Estimated by a model fitted to DFT

Rh<sub>2</sub>S<sub>3</sub> (001)/LaYO<sub>3</sub> (100) interface; ML-predicted r2SCAN+rVV10; work of separation: 1.5 J/m²
CoAl (110)/BaMg<sub>2</sub>As<sub>2</sub> (0001) interface; ML-predicted r2SCAN+rVV10 (remark: this method failed a lab check: work of separation); work of separation: 1.5 J/m²
TbZn (111)/LiI (111) interface; ML-predicted r2SCAN+rVV10 (remark: this method failed a lab check: work of separation); work of separation: 1 J/m²
RuO<sub>2</sub> (110)/Lu<sub>2</sub>SiO<sub>5</sub> (10-1) interface; ML-predicted r2SCAN+rVV10 (remark: this method failed a lab check: work of separation); work of separation: 1.3 J/m²
I4/mcm TiSb2(112) on F-43m BP(111)A; ML-predicted r2SCAN+rVV10 (remark: this method failed a lab check: work of separation); work of separation: 1.8 J/m²
Li(110) on MoSi-ended Mo3Si(001) (A15 structure); ML-predicted r2SCAN+rVV10 (remark: this method has passed no lab check, and failed one on pairs that react); work of separation: 2.1 J/m²
cubic TaN (100)/WTe<sub>2</sub> (001) interface; ML-predicted r2SCAN+rVV10; work of separation: 1.1 J/m²
NdHg (110)/HfSiO<sub>4</sub> (101) interface; ML-predicted r2SCAN+rVV10 (remark: this method failed a lab check: work of separation); work of separation: 2 J/m²
CuAu(101) on HfSi2(111) (C49 structure); ML-predicted r2SCAN+rVV10 (remark: this method has passed no lab check, and failed one on pairs that react); work of separation: 2.5 J/m²
AgCuS (001)/TeO<sub>2</sub> (110) interface; ML-predicted r2SCAN+rVV10; work of separation: 0.8 J/m²
Rh (110)/HfSi (110) interface; ML-predicted r2SCAN+rVV10; work of separation: 5.4 J/m²
Im-3m Cs(110) on P6/mmm MgB2(10-11); ML-predicted r2SCAN+rVV10; work of separation: 0.7 J/m²
Im-3m Nb(110) on P6222 TaGe2(0001); ML-predicted r2SCAN+rVV10; work of separation: 4.2 J/m²
RuB<sub>2</sub> (001)/GaPO<sub>4</sub> (0001) interface; ML-predicted r2SCAN+rVV10 (remark: this method failed a lab check: work of separation); work of separation: 2.3 J/m²
VTc (110)/ThP (100) interface; ML-predicted r2SCAN+rVV10; work of separation: 3 J/m²
Pmc21 InGaN2(110) [wurtzite (10-10)] on Cmcm BaPdS2(010); ML-predicted r2SCAN+rVV10; work of separation: 1.6 J/m²